# Properties predicted by machine learning for possibly hypothetical materials (not first-principles results)

hexagonal GaN (11-20) on cubic CaO (100), fit 2 was studied in ML-r2SCAN+rVV10 with HSE06 band edges, where its valence band step from CaO to GaN equals 0.88 eV. Within ML-r2SCAN+rVV10 with HSE06 band edges, SiO2 (100) (I-42d) on orthorhombic RbO (011) is found to have a valence band step from RbO to SiO2 of -5.29 eV. Within ML-r2SCAN+rVV10 with HSE06 band edges, orthorhombic LaBO3 (101) on tetragonal SrS2 (001) is found to have a valence band step from SrS2 to LaBO3 of -1.52 eV. Within ML-r2SCAN+rVV10 with HSE06 band edges, orthorhombic Na2PtO2 (001) on tetragonal RbAgO (110) is found to have a valence band step from RbAgO to Na2PtO2 of 1.29 eV. R-3 CaPdF6(01-12) on Pnnm RuAs2(010) was studied in ML-r2SCAN+rVV10 with HSE06 band edges, where its valence band step from RuAs2 to CaPdF6 equals -3.12 eV. cubic NaF (100) on tetragonal ZnSnP2 (100) was studied in ML-r2SCAN+rVV10 with HSE06 band edges, where its valence band step from ZnSnP2 to NaF equals -3.34 eV. rhombohedral YOF (0001) on orthorhombic Zn2SnO4 (001) [spinel (100)] was studied in ML-r2SCAN+rVV10 with HSE06 band edges, where its valence band step from Zn2SnO4 to YOF equals -0.95 eV. Within ML-r2SCAN+rVV10 with HSE06 band edges, cubic SrN2O6 (110) on rhombohedral GeSb2Te4 (0001) is found to have a valence band step from GeSb2Te4 to SrN2O6 of -4.58 eV. Within ML-r2SCAN+rVV10 with HSE06 band edges, R-3m Bi2Te2Se(0001) on P63mc PbI2(0001) [4H polytype] is found to have a valence band step from PbI2 to Bi2Te2Se of 1.18 eV. orthorhombic SrV2O6 (001) on hexagonal Sc2O2S (0001) was studied in ML-r2SCAN+rVV10 with HSE06 band edges, where its valence band step from Sc2O2S to SrV2O6 equals -2.14 eV. Within ML-r2SCAN+rVV10 with HSE06 band edges, P42/mnm RuIn3(101) on Pbca HfO2(011), fit 3 is found to have a valence band step from HfO2 to RuIn3 of 3.72 eV. Within ML-r2SCAN+rVV10 with HSE06 band edges, hexagonal AgAlO2 (10-10) on hexagonal WS2 (0001), fit 2 is found to have a valence band step from WS2 to AgAlO2 of -1.15 eV. Within ML-r2SCAN+rVV10 with HSE06 band edges, hexagonal BaAl2O4 (0001) on orthorhombic MgTi2O5 (001) is found to have a valence band step from MgTi2O5 to BaAl2O4 of -0.05 eV. monoclinic Ga2O3 (100) on cubic PbTiO3 (100) was studied in ML-r2SCAN+rVV10 with HSE06 band edges, where its valence band step from PbTiO3 to Ga2O3 equals -1.11 eV. Within ML-r2SCAN+rVV10 with HSE06 band edges, C2/c ZnSiO3(100) on Fd-3m Si(111) is found to have a valence band step from Si to ZnSiO3 of -3.36 eV. Within ML-r2SCAN+rVV10 with HSE06 band edges, tetragonal AgAlSe2 (101) on orthorhombic BaZnOS (011), fit 2 is found to have a valence band step from BaZnOS to AgAlSe2 of 0.01 eV. cubic BP (111)B on trigonal Hf2N2S (0001) was studied in ML-r2SCAN+rVV10 with HSE06 band edges, where its valence band step from Hf2N2S to BP equals 0.97 eV. Within ML-r2SCAN+rVV10 with HSE06 band edges, tetragonal Sr2ZnN2 (001) on cubic Si (111), fit 2 is found to have a valence band step from Si to Sr2ZnN2 of 0.13 eV. Within ML-r2SCAN+rVV10 with HSE06 band edges, cubic Ca3SnO (100) on tetragonal ZrO2 (001) is found to have a valence band step from ZrO2 to Ca3SnO of 5.69 eV. tetragonal Cu2CdGeSe4 (001) on tetragonal BaO2 (001) was studied in ML-r2SCAN+rVV10 with HSE06 band edges, where its valence band step from BaO2 to Cu2CdGeSe4 equals 1.25 eV. Within ML-r2SCAN+rVV10 with HSE06 band edges, SnSe (010) (Cmcm) on tetragonal Ca2ZnN2 (001) is found to have a valence band step from Ca2ZnN2 to SnSe of -0.02 eV. P-4m2 AlGaAs2(100) [zincblende (110)] on F-43m ZnSe(110) was studied in ML-r2SCAN+rVV10 with HSE06 band edges, where its valence band step from ZnSe to AlGaAs2 equals 0.86 eV. Within ML-r2SCAN+rVV10 with HSE06 band edges, cubic CdS (110) on cubic CsPbCl3 (110), fit 2 is found to have a valence band step from CsPbCl3 to CdS of -0.83 eV. Within ML-r2SCAN+rVV10 with HSE06 band edges, tetragonal InGaAs2 (001) [zincblende (100)] on cubic ZnTe (100) is found to have a valence band step from ZnTe to InGaAs2 of 0.18 eV. cubic KCl (100) on SnSe (100) (Pnma) was studied in ML-r2SCAN+rVV10 with HSE06 band edges, where its valence band step from SnSe to KCl equals -2.78 eV. Within ML-r2SCAN+rVV10 with HSE06 band edges, cubic RuGe (110) on cubic NaCl (110), fit 4 is found to have a valence band step from NaCl to RuGe of 3.69 eV. Within ML-r2SCAN+rVV10 with HSE06 band edges, cubic PbTiO3 (100) on cubic Mg3NF3 (100) is found to have a valence band step from Mg3NF3 to PbTiO3 of 0.20 eV. Within ML-r2SCAN+rVV10 with HSE06 band edges, F-43m CdTe(100) on Pa-3 RuTe2(100) is found to have a valence band step from RuTe2 to CdTe of 0.11 eV. Within ML-r2SCAN+rVV10 with HSE06 band edges, tetragonal AlGaAs2 (100) [zincblende (110)] on cubic Lu2O3 (100) is found to have a valence band step from Lu2O3 to AlGaAs2 of 2.70 eV. Within ML-r2SCAN+rVV10 with HSE06 band edges, tetragonal ZrSiO4 (110) on cubic BeSe (110) is found to have a valence band step from BeSe to ZrSiO4 of -3.71 eV. hexagonal BaAgSb (0001) on monoclinic As2Te3 (201) was studied in ML-r2SCAN+rVV10 with HSE06 band edges, where its valence band step from As2Te3 to BaAgSb equals 0.89 eV. rhombohedral GeTe (11-20) on tetragonal Sr4P2O (001) was studied in ML-r2SCAN+rVV10 with HSE06 band edges, where its valence band step from Sr4P2O to GeTe equals 0.73 eV.